Fm-3m Al(100) on P-3c1 Mg4Nb2O9(0001)
functional: ML-r2SCAN+rVV10 with HSE06 band edges
remark: this method failed a lab check
n-type SBH: 2.05 eV

P4/mmm MnPt(001) on R-3c CaCO3(10-14)
functional: ML-r2SCAN+rVV10 with HSE06 band edges
remark: this method failed a lab check
n-type SBH: 2.94 eV

Fd-3m ScNi2(100) on Cmc21 Bi2SiO5(100)
functional: ML-r2SCAN+rVV10 with HSE06 band edges
remark: this method failed a lab check
n-type SBH: 1.06 eV

LaRh (010) on AlGaN2 (100) [wurtzite (11-20)], lattice match 4
functional: ML-r2SCAN+rVV10 with HSE06 band edges
remark: this method failed a lab check
n-type SBH: 2.06 eV

TaN (10-10) [P-6m2] on ZnAl2O4 (100)
functional: ML-r2SCAN+rVV10 with HSE06 band edges
remark: this method failed a lab check
n-type SBH: 2.08 eV

LaRh2 (111) on ZnF2 (101)
functional: ML-r2SCAN+rVV10 with HSE06 band edges
remark: this method failed a lab check
n-type SBH: 0.89 eV

I4/mcm CuAl2(110) on I-42m Cu2CdGeTe4(110)
functional: ML-r2SCAN+rVV10 with HSE06 band edges
remark: this method failed a lab check
n-type SBH: 0.21 eV

CoS2 (100) on cubic PbTiO3 (110)
functional: ML-r2SCAN+rVV10 with HSE06 band edges
remark: this method failed a lab check
n-type SBH: 0.81 eV

Ru2Si (100) on CaWO4 (001), lattice match 2
functional: ML-r2SCAN+rVV10 with HSE06 band edges
remark: this method failed a lab check
n-type SBH: 1.14 eV

Cmcm YSi(111) on F-43m ScPdSb(110)
functional: ML-r2SCAN+rVV10 with HSE06 band edges
remark: this method failed a lab check
n-type SBH: 0.44 eV

Fm-3m NiSi2(110) on I41/a BaWO4(001)
functional: ML-r2SCAN+rVV10 with HSE06 band edges
remark: this method failed a lab check
n-type SBH: 1.70 eV

BaAg5 (0001) on Sb2S3 (100)
functional: ML-r2SCAN+rVV10 with HSE06 band edges
remark: this method failed a lab check
n-type SBH: 0.37 eV

ZrB2 (0001) on RuGa2 (001)
functional: ML-r2SCAN+rVV10 with HSE06 band edges
remark: this method failed a lab check
n-type SBH: 0.80 eV

In (110) on SnO2 (110), lattice match 3
functional: ML-r2SCAN+rVV10 with HSE06 band edges
remark: this method failed a lab check
n-type SBH: -0.37 eV

Mo2C (101) on SrSi6N8 (110)
functional: ML-r2SCAN+rVV10 with HSE06 band edges
remark: this method failed a lab check
n-type SBH: 2.19 eV

P-31c Ti6O(0001) on Fm-3m CaS(100)
functional: ML-r2SCAN+rVV10 with HSE06 band edges
remark: this method failed a lab check
n-type SBH: 0.13 eV